Rough figures, taken from calculations and perturbed at random

{"formula": "monoclinic HfO2", "case": "Lu on Hf's site next to interstitial F", "xc": "approximate HSE06", "remark": "Lu_Hf–F_i(0) can rearrange into a lower defect; the host may rearrange around Lu_Hf–F_i(0); the host may rearrange around Lu_Hf–F_i(-1); Lu_Hf–F_i can rearrange into a lower defect", "0/-1 thermodynamic level (from VBM) [eV]": 1.15}